Estimates, from a fitted model

Columns: ML-estimated fundamental gap [electron volts]; ML-estimated total thermal conductivity [W m⁻¹ K⁻¹]
In3GaS6 is 2.5 1.39
Mn0.86Se0.2S0.8 is 2.1 2.11
MgSiAg2Se4 is 2.5 0.399
Cd0.47Mg0.53Se is 2.8 3.64
NdZn3P3 is 0.50 3.24
rhombohedral Eu4Sn3S6O6 (No. 148) is 1.7 2.30
AgGaGe2O6 is 3.5 2.96
Mg0.1Zn0.9Se is 2.8 5.3
Ca2HgOsO6 is 0.8 1.99
RbScTe2 is 1.7 1.50
tetragonal SrO3 (No. 113) is 3.9 1.82
SrFBi0.9Sc0.1S2 is 1.0 1.37
Ag3O19V7 is 2.0 2.08
La4Se3O3.88S0.12 is 1.8 2.20
Cd0.9Zn0.1B2S4 is 3.4 3.00
Be0.4Zn0.6O is 4.6 16.1